Neural-network predictions for materials that may not exist.

1. YZr₃SiAs₃ in No. 2, Si–Y antisite pair, charge: 0: ML-r²SCAN formation energy of a close antisite pair 6.39 eV
2. CdTe in P3221, Cd and Te on each other's sites, charge: 0: ML-r²SCAN+rVV10 formation energy of a close antisite pair 3.10 eV
3. CaMn2Si2 in I4/mmm, Si and Mn on each other's sites, charge: 0: ML-r²SCAN formation energy of a close antisite pair 2.46 eV
4. N₄C in No. 8, N–C antisite pair, charge: 0: ML-r²SCAN formation energy of a close antisite pair 0.56 eV
5. CaCuSn3 in Cmmm, Cu and Sn on each other's sites, charge: 0: ML-r²SCAN formation energy of a close antisite pair 0.96 eV
6. Rb₃SeF₇ in No. 127, Rb–Se antisite pair, charge: 0: ML-r²SCAN formation energy of a close antisite pair 2.31 eV
7. Mo₂OsIrN in No. 51, Ir–Os antisite pair, charge: 0: ML-r²SCAN formation energy of a close antisite pair 0.04 eV
8. Nd2Ni3Al9 in Cmcm, Al and Ni on each other's sites, charge: 0: ML-r²SCAN formation energy of a close antisite pair 1.18 eV